{"formula": "BiAuO2", "sg": "R-3m", "xc": "ML-r2SCAN", "electron effective mass [m0]": 0.39}
{"formula": "Si3Zn2Se3", "sg": "R-3", "xc": "ML-r2SCAN", "electron effective mass [m0]": 0.49}
{"formula": "As6K8Pb18PdSi12", "sg": "P2_1/c", "xc": "ML-r2SCAN", "electron effective mass [m0]": 0.52}
{"formula": "CoF6GaNa", "sg": "P-1", "xc": "ML-r2SCAN+U", "electron effective mass [m0]": 9.7}
{"formula": "O4SiSn2", "sg": "P2/c", "xc": "ML-r2SCAN+rVV10", "electron effective mass [m0]": 0.75}
{"formula": "Cl6RuTl2", "sg": "I4/mmm", "xc": "ML-r2SCAN+rVV10", "electron effective mass [m0]": 5.8}
{"formula": "AgCa11O16Sr4", "sg": "I4/mmm", "xc": "ML-r2SCAN", "electron effective mass [m0]": 4.0}
{"formula": "AsGaS4", "sg": "I-4", "xc": "ML-r2SCAN+rVV10", "electron effective mass [m0]": 0.89}
{"formula": "KSrBeMoCl8", "sg": "P21/c", "xc": "ML-r2SCAN+U+rVV10", "electron effective mass [m0]": 15.2}
{"formula": "CuMnO24Pu10Zn2", "sg": "P-1", "xc": "ML-r2SCAN+U+rVV10", "electron effective mass [m0]": 10.1}
{"formula": "CaYGe4SbTe3Se5", "sg": "P-1", "xc": "ML-r2SCAN+rVV10", "electron effective mass [m0]": 0.271}
{"formula": "LiPdF5", "sg": "C2/c", "xc": "ML-r2SCAN", "electron effective mass [m0]": 2.13}